# ML estimates (not simulated directly)

Calculations on rhombohedral Mg₅Pd₁₂Ba₂ in R-3m, rhombohedral with ML-r2SCAN yield a ρ0λ product of 26.1 ×10⁻¹⁶ Ω m².
With ML-r2SCAN, we obtain for Ti2Pd3O3 in P63/mmc a ρ0λ product of 16.6 ×10⁻¹⁶ Ω m².
With ML-r2SCAN, we obtain for MnNi5Sb4 in P4/mmm a ρ0λ product of 12.0 ×10⁻¹⁶ Ω m².
Calculations on orthorhombic ReMgKH₉ in Pnma, orthorhombic with ML-r2SCAN yield a ρ0λ product of 104 ×10⁻¹⁶ Ω m².
With ML-r2SCAN, we obtain for orthorhombic ZrNbTi in Amm2, orthorhombic a ρ0λ product of 15.2 ×10⁻¹⁶ Ω m².
With ML-r2SCAN+rVV10, we obtain for tetragonal Ce₃Cs₅Si₃As₆I₄ in P4/mbm, tetragonal a ρ0λ product of 204 ×10⁻¹⁶ Ω m².
Calculations on tetragonal Ga₂InMgCe in I-4m2, tetragonal with ML-r2SCAN yield a ρ0λ product of 26.1 ×10⁻¹⁶ Ω m².
Calculations on orthorhombic Au₆VSc₅ in Cmmm, orthorhombic with ML-r2SCAN yield a ρ0λ product of 16.4 ×10⁻¹⁶ Ω m².
With ML-r2SCAN, we obtain for monoclinic SnZnRuLa₂ in P2₁/m, monoclinic a ρ0λ product of 34.8 ×10⁻¹⁶ Ω m².
With ML-r2SCAN, we obtain for monoclinic ScY₂CaO₄ in P2/m, monoclinic a ρ0λ product of 14.9 ×10⁻¹⁶ Ω m².
Calculations on hexagonal Ni₄FeGa in P-6m2, hexagonal with ML-r2SCAN yield a ρ0λ product of 9.7 ×10⁻¹⁶ Ω m².
Calculations on Sc5As4Se in Immm with ML-r2SCAN+rVV10 yield a ρ0λ product of 29.2 ×10⁻¹⁶ Ω m².
Calculations on Ca2LaIn2 in I4/mmm with ML-r2SCAN yield a ρ0λ product of 25.8 ×10⁻¹⁶ Ω m².
Calculations on tetragonal Rh₂NiMg in P4/mmm, tetragonal with ML-r2SCAN yield a ρ0λ product of 9.1 ×10⁻¹⁶ Ω m².
Calculations on orthorhombic Al₂Pd₉Fe in Cmc2₁, orthorhombic with ML-r2SCAN yield a ρ0λ product of 18.1 ×10⁻¹⁶ Ω m².
Calculations on tetragonal Gd₈SrBa₇Te₁₄Se₂ in P4/mmm, tetragonal with ML-r2SCAN yield a ρ0λ product of 41.0 ×10⁻¹⁶ Ω m².